Estimates, from a fitted model

Columns: ML-estimated T_m [kelvin]; ML-estimated formation enthalpy [eV per atom]
ordered K₁.₅Na₀.₅O: 980 -1.32
Pt₂Hf: 2400 -1.07
EuLiP: 1600 -1.21
Tm₂Er: 1700 -0.10
DySe: 2500 -2.08
GdAgBr₄: 840 -1.60
In₉Co₈Dy₂₆: 1200 -0.42
Ba₂MgLa₂O₆: 2000 -3.35
Ba₂Te₂Rh₃: 1500 -0.91